Estimates, from a fitted model

# ML-estimated highest optical phonon frequency [cm⁻¹]; ML-estimated thermal conductivity κ [W/m·K]; ML-estimated melting point [K]
AgPH2O4 (Pnma, No. 62) = 2639, 1.12, 680